Estimated by a model fitted to DFT

ML-predicted HSE06 run on 2H-MoS2 [P63/mmc], complex of Si at a site normally held by Mo and the K_i defect at nearest-neighbour separation finished: fixed-charge binding energy for Si_Mo(-2) + K_i(+1) → Si_Mo–K_i(-1) = 1.13 eV
ML-HSE06 run on cuprite (Cu2O), complex of I replacing an O atom and S replacing an O atom finished: binding energy (positive if they attract) (I_O(-1) + S_O(0) → I_O–S_O(-1)) = 0 eV
ML-predicted HSE06 run on 4H-SiC, nearest-neighbour configuration of a vacancy left by a missing C atom and the Co_i defect finished: reaction energy gain for v_C(0) + Co_i(+1) → v_C–Co_i(+1) = 2.29 eV
ML-estimated HSE06 run on monoclinic HfO2, Cu_i defect directly beside the H interstitial finished: pair binding energy for a Fermi level at the conduction band's bottom = 0.15 eV
surrogate HSE06 run on diamond cubic Si [Fd-3m], P on Si's site next to Pd on Si's site finished: binding energy (positive if they attract) (between neutral defects) = 1.14 eV
surrogate HSE06 run on α-quartz SiO2, extra F atom between lattice sites in the first coordination shell of a single K interstitial finished: binding energy evaluated at the conduction band's bottom = -0.13 eV
ML-estimated HSE06 run on bixbyite In2O3 [Ia-3], complex of carbon in place of one indium atom and a fluorine interstitial finished: reaction energy gain for C_In(+2) + F_i(0) → C_In–F_i(+2) = 0.99 eV
estimated HSE06 run on tetragonal SrTiO3, Ge on Sr's site next to In on Sr's site finished: binding energy (positive if they attract) (Ge_Sr(+2) + In_Sr(+1) → Ge_Sr–In_Sr(+3)) = 0.15 eV
estimated HSE06 run on wurtzite GaN, vacant Ga site paired with the Ga vacancy at nearest-neighbour distance finished: association energy for v_Ga(0) + v_Ga(0) → v_Ga–v_Ga(0) = 1.22 eV
ML-predicted HSE06 run on β-Si3N4, Ga on the Si sublattice immediately neighbouring C at a site normally held by N finished: neutral complex dissociation energy = 1.48 eV
surrogate HSE06 run on B1 MgO, Te_O substitution beside F at an O site finished: complex binding energy, F_O(+1) + Te_O(+1) → F_O–Te_O(+2) = -0.04 eV
surrogate HSE06 run on monoclinic ZrO2 [P21/c], Sn_Zr-Sn_Zr complex finished: binding energy (positive if they attract) (Fermi level at mid-gap) = 0.12 eV
ML-estimated HSE06 run on anatase TiO2, C_O substitution next to W on the Ti site finished: binding energy (positive if they attract) (C_O(+3) + W_Ti(+1) → C_O–W_Ti(+4)) = 0.29 eV
surrogate HSE06 run on 2H-WSe2, Nb_W substitution beside Ga replacing a W atom finished: binding energy (positive if they attract) (Ga_W(-2) + Nb_W(-1) → Ga_W–Nb_W(-3)) = -0.89 eV
ML-HSE06 run on hexagonal BN, Ni at an interstitial site and the Na_i defect on neighbouring sites finished: binding energy (positive if they attract) (Na_i(0) + Ni_i(0) → Na_i–Ni_i(0)) = 1.6 eV
surrogate HSE06 run on SiGe, ordered as zinc blende (the real alloy is random), Cu_i-H_i pair finished: binding energy (positive if they attract) (Cu_i(+1) + H_i(-1) → Cu_i–H_i(0)) = 0.9 eV
ML-HSE06 run on zinc-blende GaAs [F-43m], O on As's site next to Se on As's site finished: binding energy at E_F = mid-gap = 0.12 eV
estimated HSE06 run on corundum (Al2O3), 1NN complex of substitutional Ta on the Al site with one Li atom in place of a host Al atom finished: binding energy (positive if they attract) (Li_Al(-2) + Ta_Al(+1) → Li_Al–Ta_Al(-1)) = 1.23 eV
ML-estimated HSE06 run on sinoite (Si2N2O), La_Si-O_i pair finished: energy lowering upon pairing, La_Si(-1) + O_i(-2) → La_Si–O_i(-3) = -0.43 eV
surrogate HSE06 run on bulk 2H-WS2, extra Cu atom between lattice sites next to one F atom in an interstitial position finished: reaction energy gain for Cu_i(+1) + F_i(-1) → Cu_i–F_i(0) = 0.67 eV
estimated HSE06 run on wurtzite AlN, Ca on the Al site next to In in place of one Al atom finished: binding energy (positive if they attract) (Ca_Al(0) + In_Al(0) → Ca_Al–In_Al(0)) = -0.05 eV
estimated HSE06 run on monoclinic Ga2O3, Mg_Ga-Fe_i pair finished: binding energy (positive if they attract) (between neutral defects) = 3.61 eV
ML-HSE06 run on Hf0.5Zr0.5O2 in hafnia's polar orthorhombic form, with Hf and Zr in alternate (001) planes, yttrium replacing a hafnium atom next to an oxygen interstitial finished: pair binding energy (Y_Hf(-1) + O_i(0) → Y_Hf–O_i(-1)) = 0.28 eV
ML-estimated HSE06 run on zinc-blende InP, C in place of one P atom next to Na substituting for In finished: binding energy for all-neutral constituents = 0.78 eV